Estimates for ideal, clean interfaces

Formula	Theory	Remark	Work of separation [J m⁻²]
MAX-phase Ti2GaN(0001)/CrB-type TaB(111)	estimated r2SCAN+rVV10	-	4.7
Pd(001) on a Mo-ended rhombohedral MoB2-type MoB2(0001) substrate	estimated r2SCAN+rVV10	this method has passed no lab check, and failed one on pairs that react	5
cubic TmAu(100)/hexagonal La(0001)	estimated r2SCAN+rVV10	-	2.6
hexagonal NbB2(10-11)/ilmenite-type CaSnO3(01-12)	estimated r2SCAN+rVV10	this method failed a lab check: work of separation	1.3